Within ML-r2SCAN, LaCoSiO6 (P-31c) is found to have a transverse sound speed of 3.56 km/s. Within ML-r2SCAN, monoclinic Y₃TiZr₂N₆ (No. 12) is found to have a transverse sound speed of 4.93 km/s. Within ML-r2SCAN, trigonal Ba₄Nb₂O₉ (No. 164) is found to have a transverse sound speed of 2.59 km/s. monoclinic GaFe₅Pd₇RhS₃ (No. 8) was studied in ML-r2SCAN, where its transverse sound speed equals 2.01 km/s. Within ML-r2SCAN, tetragonal Ca₂MnPd₄Si₃ (No. 115) is found to have a transverse sound speed of 2.32 km/s. trigonal TiNb₅Sn₂ (No. 152) was studied in ML-r2SCAN, where its transverse sound speed equals 2.27 km/s. cubic Y₆Al₂C (No. 225) was studied in ML-r2SCAN, where its transverse sound speed equals 3.16 km/s. Within ML-r2SCAN, Na3CrN3 (Cc) is found to have a transverse sound speed of 3.27 km/s. tetragonal Nb₄VSi₃N₂ (No. 127) was studied in ML-r2SCAN, where its transverse sound speed equals 4.41 km/s. tetragonal RuAu₂Al₃ (No. 123) was studied in ML-r2SCAN, where its transverse sound speed equals 2.41 km/s. monoclinic Ba₂La₄In₂Cu₆Pd (No. 12) was studied in ML-r2SCAN, where its transverse sound speed equals 1.48 km/s. rhombohedral YTi₃Rh₄ (No. 166) was studied in ML-r2SCAN, where its transverse sound speed equals 2.54 km/s. Within ML-r2SCAN, orthorhombic Y₂In (No. 62) is found to have a transverse sound speed of 2.20 km/s. Within ML-r2SCAN, orthorhombic SrRhSc₂ (No. 63) is found to have a transverse sound speed of 2.04 km/s. Sr3Ca2Co5Ge5 (P213) was studied in ML-r2SCAN, where its transverse sound speed equals 2.43 km/s. cubic Pr₃AlO (No. 221) was studied in ML-r²SCAN+rVV10, where its transverse sound speed equals 2.70 km/s. Within ML-r2SCAN, trigonal YScTeO₆ (No. 163) is found to have a transverse sound speed of 3.81 km/s. Within ML-r2SCAN, La36ZnNi18Ag2 (Im-3) is found to have a transverse sound speed of 1.31 km/s. Within ML-r2SCAN, monoclinic Co₂Ni₂Ir₅ (No. 12) is found to have a transverse sound speed of 2.86 km/s. monoclinic CaZn₂F₆ (No. 12) was studied in ML-r2SCAN, where its transverse sound speed equals 2.59 km/s. Within ML-r2SCAN, orthorhombic ZrTi₂Nb (No. 25) is found to have a transverse sound speed of 2.18 km/s. orthorhombic CuPSe (No. 61) was studied in ML-r2SCAN, where its transverse sound speed equals 2.62 km/s. monoclinic RbLa₆Sn₆PO₂₄ (No. 9) was studied in ML-r2SCAN, where its transverse sound speed equals 3.01 km/s. Within ML-r2SCAN, orthorhombic Ru₇ThO₁₆ (No. 71) is found to have a transverse sound speed of 3.51 km/s. Within ML-r2SCAN, YMg7 (Fm-3m) is found to have a transverse sound speed of 2.91 km/s. Within ML-r2SCAN, orthorhombic Ca₂PtCuGe₄ (No. 38) is found to have a transverse sound speed of 2.23 km/s. triclinic Sc₆Ti₄Al₆Fe₁₆Co₃ (No. 1) was studied in ML-r2SCAN, where its transverse sound speed equals 3.38 km/s. Within ML-r2SCAN, orthorhombic Ca₄CuPd₃ (No. 25) is found to have a transverse sound speed of 2.20 km/s. rhombohedral ZnBe₄PoTe₄ (No. 160) was studied in ML-r²SCAN+rVV10, where its transverse sound speed equals 2.58 km/s. orthorhombic MoHfB₃ (No. 63) was studied in ML-r2SCAN, where its transverse sound speed equals 4.68 km/s. orthorhombic TaGa₂Co₂Si₄Os₃ (No. 59) was studied in ML-r2SCAN, where its transverse sound speed equals 3.31 km/s. Within ML-r2SCAN, monoclinic Sr₃ZrRh₂ (No. 12) is found to have a transverse sound speed of 1.66 km/s.